Surrogate-model predictions

cubic Cu(111) deposited on hexagonal CuI(0001)B was studied in ML-predicted r2SCAN+rVV10 (remark: this method failed a lab check: work of separation), where its interfacial work of separation equals 0.94 J/m².
tetragonal AgGaS2(110) deposited on rhombohedral KErS2(0001) was studied in ML-predicted r2SCAN+rVV10, where its interfacial work of separation equals 0.31 J/m².
Within ML-predicted r2SCAN+rVV10, orthorhombic VB(001) deposited on cubic SrTiO3(110) (remark: this method failed a lab check: work of separation) is found to have an interfacial work of separation of 1.62 J/m².
Within ML-predicted r2SCAN+rVV10, I4/mmm MoSi2(001) on P63/mmc AuSn(10-11) is found to have an interfacial work of separation of 2.08 J/m².
Within ML-predicted r2SCAN+rVV10, cubic SrO(100) deposited on tetragonal Ca4Sb2O(001) is found to have an interfacial work of separation of 0.58 J/m².
I4/mcm V5Si3(110) on Pm-3m TlBr(110) was studied in ML-predicted r2SCAN+rVV10 (remark: this method failed a lab check: work of separation), where its interfacial work of separation equals 1.44 J/m².
Within ML-predicted r2SCAN+rVV10, cubic TiRu(111) deposited on orthorhombic VB(001) is found to have an interfacial work of separation of 5.06 J/m².
Within ML-predicted r2SCAN+rVV10, hexagonal Ru2B3(10-10) deposited on cubic ScPtSb(110) (remark: this method failed a lab check: work of separation) is found to have an interfacial work of separation of 2.67 J/m².
Within ML-predicted r2SCAN+rVV10, I41md NbP(001) on R3m NiS(11-20) is found to have an interfacial work of separation of 3.22 J/m².
Within ML-predicted r2SCAN+rVV10, orthorhombic Cr3C2(001) deposited on orthorhombic AgCuS(010) (remark: this method failed a lab check: work of separation) is found to have an interfacial work of separation of 2.65 J/m².
orthorhombic ZrGe2(010) deposited on hexagonal ThIr5(0001) was studied in ML-predicted r2SCAN+rVV10, where its interfacial work of separation equals 4.58 J/m².
Al(001) in contact with LiAlO2(100) was studied in ML-predicted r2SCAN+rVV10 (remark: this method failed a lab check: a work of adhesion's change between two substrates), where its interfacial work of separation equals 0.37 J/m².